Estimates from a network trained on simulations (not first-principles results).

| crystal | method | remark | result |
|---|---|---|---|
| Al0.6875Ga0.3125As/InAs on GaAs(001) | ML-HSE06 with spin–orbit coupling | this method failed a lab check | valence band offset ΔEv (positive if lower in InAs) -0.7 eV |
| In0.625Ga0.375As/Al0.5Ga0.5As0.625Sb0.375 on InP0.875Sb0.125(001) | ML-HSE06 with spin–orbit coupling | this method failed a lab check | valence band offset ΔEv (positive if lower in Al0.5Ga0.5As0.625Sb0.375) -0.1 eV |
| GaP0.3125Sb0.6875/Zn0.5Mg0.5Se on In0.325Ga0.675As(110) | ML-HSE06 with spin–orbit coupling | this method failed a lab check | valence band offset ΔEv (positive if lower in Zn0.5Mg0.5Se) 2.0 eV |
| AlxGa1−xSb (x = 0.1875)/In0.375Al0.625P0.125Sb0.875 heterojunction, coherently strained to (001)-oriented GaSb | ML-HSE06 with spin–orbit coupling | this method failed a lab check | valence band offset ΔEv (positive if lower in In0.375Al0.625P0.125Sb0.875) 0.2 eV |
| Hg0.0625Cd0.5Mg0.4375S0.125Se0.75Te0.125/MgSe heterojunction, coherently strained to (001)-oriented GaAs | ML-HSE06 with spin–orbit coupling | this method failed a lab check | valence band offset ΔEv (positive if lower in MgSe) 0.9 eV |
| In0.3125Al0.3125Ga0.375N/In0.1875Ga0.8125N on AlN(0001) | ML-HSE06 with spin–orbit coupling | this method failed a lab check | valence band offset ΔEv (positive if lower in In0.1875Ga0.8125N) -0.1 eV |
| InxAl1−xSb (x = 0.25)/InxAl1−xAs (x = 0.625) heterojunction, coherently strained to (001)-oriented InAs | ML-HSE06 with spin–orbit coupling | this method failed a lab check | valence band offset ΔEv (positive if lower in In0.625Al0.375As) 0.5 eV |
| Ge/In0.625Al0.25Ga0.125As on Al0.1875Ga0.8125P(110) | ML-HSE06 with spin–orbit coupling | this method failed a lab check | valence band offset ΔEv (positive if lower in In0.625Al0.25Ga0.125As) 0.5 eV |
| In0.875Al0.0625Ga0.0625P/AlxGa1−xAs (x = 0.9375) heterojunction, coherently strained to (001)-oriented AlP0.375Sb0.625 | ML-HSE06 with spin–orbit coupling | this method failed a lab check | valence band offset ΔEv (positive if lower in Al0.9375Ga0.0625As) -0.1 eV |
| Si1−xGex (x = 0.90625)/HgxZn1−xS (x = 0.4375) heterojunction, coherently strained to (001)-oriented Zn0.8125Cd0.1875Se0.5625Te0.4375 | ML-HSE06 with spin–orbit coupling | this method failed a lab check | valence band offset ΔEv (positive if lower in Hg0.4375Zn0.5625S) 1.4 eV |
| Al0.4375Ga0.5625N/Mg0.0625Cd0.125Zn0.8125O on ZnO(10−10) | ML-HSE06 with spin–orbit coupling | this method failed a lab check | valence band offset ΔEv (positive if lower in Mg0.0625Cd0.125Zn0.8125O) -0.2 eV |
| ZnxCd1−xSe (x = 0.5625)/In0.125Al0.875As0.25Sb0.75 heterojunction, coherently strained to (001)-oriented In0.875Al0.125As | ML-HSE06 with spin–orbit coupling | this method failed a lab check | valence band offset ΔEv (positive if lower in In0.125Al0.875As0.25Sb0.75) -1.0 eV |
| In0.5Ga0.5P0.75Sb0.25/In0.125Al0.625Ga0.25As0.4375Sb0.5625 heterojunction, coherently strained to (110)-oriented GaAs0.6875P0.3125 | ML-HSE06 with spin–orbit coupling | this method failed a lab check | valence band offset ΔEv (positive if lower in In0.125Al0.625Ga0.25As0.4375Sb0.5625) -0.3 eV |
| InxAl1−xP (x = 0.1875)/InxGa1−xP (x = 0.6875) heterojunction, coherently strained to (001)-oriented AlAs0.6875P0.3125 | ML-HSE06 with spin–orbit coupling | this method failed a lab check | valence band offset ΔEv (positive if lower in In0.6875Ga0.3125P) -0.5 eV |
| GaSb/InxAl1−xSb (x = 0.375) heterojunction, coherently strained to (001)-oriented In0.25Al0.75Sb | ML-HSE06 with spin–orbit coupling | this method failed a lab check | valence band offset ΔEv (positive if lower in In0.375Al0.625Sb) 0.4 eV |
| AlAs1−xPx (x = 0.9375)/InxAl1−xAs (x = 0.25) heterojunction, coherently strained to (001)-oriented InP | ML-HSE06 with spin–orbit coupling | this method failed a lab check | valence band offset ΔEv (positive if lower in In0.25Al0.75As) -0.3 eV |
| InAs/InxGa1−xSb (x = 0.3125) heterojunction, coherently strained to (110)-oriented InAs | ML-HSE06 with spin–orbit coupling | this method failed a lab check | valence band offset ΔEv (positive if lower in In0.3125Ga0.6875Sb) -0.8 eV |
| AlSb/In0.375Ga0.625As0.5Sb0.5 on InAs0.9375Sb0.0625(110) | ML-HSE06 with spin–orbit coupling | this method failed a lab check | valence band offset ΔEv (positive if lower in In0.375Ga0.625As0.5Sb0.5) -0.2 eV |
| In0.1875Ga0.8125As0.9375P0.0625/Al0.9375Ga0.0625As0.25P0.75 heterojunction, coherently strained to (110)-oriented GaAs | ML-HSE06 with spin–orbit coupling | this method failed a lab check | valence band offset ΔEv (positive if lower in Al0.9375Ga0.0625As0.25P0.75) 0.8 eV |
| InxAl1−xP (x = 0.75)/In0.25Ga0.75As0.0625P0.9375 heterojunction, coherently strained to (110)-oriented Ge | ML-HSE06 with spin–orbit coupling | this method failed a lab check | valence band offset ΔEv (positive if lower in In0.25Ga0.75As0.0625P0.9375) -0.1 eV |
| In0.375Ga0.625As0.25P0.75/Al0.9375Ga0.0625As on In0.4375Al0.5625P(001) | ML-HSE06 with spin–orbit coupling | this method failed a lab check | valence band offset ΔEv (positive if lower in Al0.9375Ga0.0625As) 0.2 eV |
| In0.125Al0.875As0.8125Sb0.1875/MgS0.625Se0.0625Te0.3125 heterojunction, coherently strained to (001)-oriented InP | ML-HSE06 with spin–orbit coupling | this method failed a lab check | valence band offset ΔEv (positive if lower in MgS0.625Se0.0625Te0.3125) 1.1 eV |
| Si1−xGex (x = 0.875)/InP heterojunction, coherently strained to (001)-oriented InP | ML-HSE06 with spin–orbit coupling | this method failed a lab check | valence band offset ΔEv (positive if lower in InP) 1.0 eV |
| InxGa1−xAs (x = 0.3125)/InxGa1−xP (x = 0.875) heterojunction, coherently strained to (001)-oriented GaSb | ML-HSE06 with spin–orbit coupling | this method failed a lab check | valence band offset ΔEv (positive if lower in In0.875Ga0.125P) 0.4 eV |